compound; space group; method; band gap Eg neglecting spin-orbit coupling (r2SCAN) [eV]
MgCd3Se4O12; P-1; ML-r²SCAN; 4.19
K6InRhCl12; I-4; ML-r²SCAN; 2.06
SnZn4Cs4H16; P21/c; ML-r²SCAN; 3.68
AlScBa2Te5; Cmc21; ML-r²SCAN; 1.24
Mg4AlSi3Bi3F32; P21; ML-r²SCAN; 6.10
Ca3Na2RbSb3; P-1; ML-r²SCAN; 1.68
VIn2I8; Cm; ML-r²SCAN; 1.44
Cd6K6Cs3Br14Cl7; P-1; ML-r²SCAN; 3.50
Ta3SeICl6; P3m1; ML-r²SCAN; 0.99
AlMg14CaO16; P1; ML-r²SCAN; 0.67
TiBi2O5; Pnma; ML-r²SCAN; 2.82
I2F; C2; ML-r²SCAN; 1.29
Sn2Hf3K10Te5S10; C2/m; ML-r²SCAN; 1.37
RhScLa2O6; P21/c; ML-r²SCAN; 2.11
VSrNaS4; P21/m; ML-r²SCAN; 1.59
TlSi3C3N; Pm; ML-r²SCAN; 1.25
NiMg2Li18O12; P63/m; ML-r²SCAN; 2.29
Bi3LaTe6; P21/m; ML-r²SCAN; 0.96
CdAg2GeTe3Se; Cm; ML-r²SCAN; 0.21
C8H20Te2Si2; P-1; ML-r²SCAN; 3.38
C28H26Cl6O4Pt; P-1; ML-r²SCAN; 1.70
ordered BaTe0.2S0.8; I4/m; ML-r²SCAN; 2.22
La2CaGeO6; P21/c; ML-r²SCAN; 5.01
In3YS6; P21/m; ML-r²SCAN; 1.57
C10H4Fe2O7Se; P-1; ML-r²SCAN; 2.66
Ti2Ba3O7; I4/mmm; ML-r²SCAN; 2.32
C6H15F3O10P2; P21; ML-r²SCAN; 6.51
RbTaP4O13; P212121; ML-r²SCAN; 4.24
C20H20CdI2O8; P-1; ML-r²SCAN; 2.97
C2H6F3NOSi; P21/c; ML-r²SCAN; 6.47
Fr2K3Rb10YBr18; P-1; ML-r²SCAN; 4.77
AgWO6As; P212121; ML-r²SCAN; 2.08